Surrogate-model predictions

* P-3m1 Ta2C(01-11) on Pm-3m NdCd(111): ML-predicted r2SCAN+rVV10 work of separation 2.6 J/m²
* Hf5Te4(110) [I4/m]/ZrO2(110) [Fm-3m] interface: ML-predicted r2SCAN+rVV10 (remark: this method failed a lab check: work of separation) work of separation 1.2 J/m²
* V2AlC(10-10) [P63/mmc]/KSnAs(10-10) [P63mc] interface: ML-predicted r2SCAN+rVV10 (remark: this method failed a lab check: work of separation) work of separation 1.3 J/m²
* ZrNi3(10-11) [P63/mmc]/Na2HgO2(110) [I4/mmm] interface: ML-predicted r2SCAN+rVV10 (remark: this method failed a lab check: work of separation) work of separation 2.9 J/m²
* Im-3m Fe(100) on F-43m TiNiSn(100): ML-predicted r2SCAN+rVV10 (remark: this method failed a lab check: work of separation) work of separation 3.2 J/m²
* YGa2(10-11) [P6/mmm]/LaSeF(10-12) [P63/mmc] interface: ML-predicted r2SCAN+rVV10 (remark: this method failed a lab check: work of separation) work of separation 1.4 J/m²
* NdZn(110) [Pm-3m]/Sr2B2O5(101) [P21/c] interface: ML-predicted r2SCAN+rVV10 (remark: this method failed a lab check: work of separation) work of separation 1.1 J/m²
* InSb(111)A [F-43m]/CaI2(0001) [P-3m1] interface: ML-predicted r2SCAN+rVV10 work of separation 0.2 J/m²
* P2/c GdTaO4(001) on Pbca HfO2(010): ML-predicted r2SCAN+rVV10 work of separation 3.1 J/m²
* Zr2Ni(101) [I4/mcm]/CoSi2(110) [Fm-3m] interface: ML-predicted r2SCAN+rVV10 work of separation 4 J/m²
* Fe(110) on TiN(110) (rock salt structure): ML-predicted r2SCAN+rVV10 (remark: this method has passed no lab check, and failed one on pairs that react) work of separation 3.6 J/m²
* Ga2Te5(101) [I4/m]/SrZnO2(101) [Pnma] interface: ML-predicted r2SCAN+rVV10 work of separation 0.6 J/m²
* Ba2PbO4(001) [I4/mmm]/MnPS3(001) [C2/m] interface: ML-predicted r2SCAN+rVV10 work of separation 0.4 J/m²
* NaScO2(0001) [R-3m]/PtAs2(110) [Pa-3] interface: ML-predicted r2SCAN+rVV10 work of separation 0.6 J/m²
* Ag(100) [Fm-3m]/GdSb(100) [Fm-3m] interface: ML-predicted r2SCAN+rVV10 work of separation 1.5 J/m²
* V3Sn(100) [Pm-3n]/PdCoO2(01-15) [R-3m] interface: ML-predicted r2SCAN+rVV10 work of separation 4.1 J/m²
* Fd-3m LiGa(111) on Cmcm HfGe2(001): ML-predicted r2SCAN+rVV10 work of separation 1.2 J/m²
* Zn(0001)/rutile-structured TiO2(101): ML-predicted r2SCAN+rVV10 (remark: this method failed a lab check: a work of adhesion's change between two substrates) work of separation 0.7 J/m²
* AlB2(10-11) [P6/mmm]/Ti2N(110) [P42/mnm] interface: ML-predicted r2SCAN+rVV10 work of separation 3.7 J/m²
* P63/mmc Pt2Si3(0001) on Cmcm Zr3AlN(001): ML-predicted r2SCAN+rVV10 work of separation 3.3 J/m²
* Nb2AlC(10-10) [P63/mmc]/ZrSiO4(110) [I41/amd] interface: ML-predicted r2SCAN+rVV10 (remark: this method failed a lab check: work of separation) work of separation 1.1 J/m²
* LaH2(110) [Fm-3m]/Ba3V2O8(0001) [R-3m] interface: ML-predicted r2SCAN+rVV10 (remark: this method failed a lab check: work of separation) work of separation 0.6 J/m²
* TiAl(001) [P4/mmm]/CdF2(111) [Fm-3m] interface: ML-predicted r2SCAN+rVV10 (remark: this method failed a lab check: work of separation) work of separation 2.3 J/m²
* Pbcn Mo2C(010) on Pnma SnSe(100): ML-predicted r2SCAN+rVV10 (remark: this method failed a lab check: work of separation) work of separation 2 J/m²